# Surrogate-model predictions for materials that may not exist (not first-principles results)

an ML model of a learned potential run on Sr26.4Si16.4Mg2.7O39.8N14.7 glass finished: density = 3.92 g/cm³
ML-r2SCAN on a learned potential's paths run on CaS (Fm-3m, No. 225), S diffusion via vacancies, ion charge: -2, path: the easiest finished: migration barrier = 2.08 eV
ML-r2SCAN+rVV10 run on K2P3C3 (P321, No. 150) finished: predicted band gap = 0.56 eV
ML-r2SCAN+rVV10 run on Al2Tl2CoHg3Se8 (Pc, No. 7), (010) surface finished: surface energy = 0.33 J/m²
ML-r2SCAN with hybrid band edges run on a-Ta0.7Al0.3O2.2/1L WSe2 insulator-semiconductor interface (remark: a learned potential made the glass; this method failed a lab check) finished: electron barrier = 0.51 eV
ML-DFT-r2SCAN run on NiSiO3 (P212121), (100) surface finished: surface energy = 1.06 J/m²
ML-DFT-r2SCAN run on V4CrSnMo10 (P4/mmm) finished: plasma frequency = 4.21 eV
ML-r2SCAN, quasi-harmonic to first order run on LaAl5RuPt6 (Cmcm, No. 63) finished: mean linear thermal expansion at 300 K by r2SCAN = 8.8 10⁻⁶/K
ML-DFT-r2SCAN run on Li7AsN4 (P-43m, No. 215) finished: static permittivity = 11.1
ML-r2SCAN+U run on Ba4VMo2PO12 (Cmmm, No. 65) finished: energy of formation = -2.80 eV per atom
ML-DFT-r2SCAN run on NaZnAs (F-43m, No. 216) (remark: without LO-TO splitting) finished: top optical phonon = 203 cm⁻¹
ML-DFT-r2SCAN run on Nb3Lu on a-HfO2, with 4.5 O/nm² at the interface (remark: a learned potential made the glass) finished: unrelaxed work of separation = 3.69 J/m²
ML-DFT-HSE06 run on Ba3Sr3Sb2N2 (P6_3/mmc, No. 194), C dopant on a Sb site (CSb) (remark: further charges may be stable) finished: transition level above valence band (0/-1) = 0.86 eV
ML-r2SCAN+rVV10 with HSE06 band edges run on Ag(001) on a SiC(11−20) (4H structure) substrate finished: electron barrier = 1.52 eV
ML-r2SCAN+rVV10 run on antiperovskite La3SnC, (100) surface finished: work function = 2.64 eV
ML-DFT-r2SCAN run on LiBa3RhN6 (Pmn2_1, No. 31) finished: energy of formation = -0.53 eV per atom